# A fitted model's guesses for possibly hypothetical materials (not simulated directly)

With ML-r2SCAN+rVV10, we obtain for amorphous Li$_{0.65}$Ti$_{0.25}$Hf$_{0.1}$O$_{1.025}$ (remark: a learned potential made the glass) a volumetric mass density of 3.95 g cm⁻³.

With ML-r2SCAN, we obtain for Ti$_2$Ta$_3$Ge$_9$ (Cmcm) a compression modulus of 147 GPa.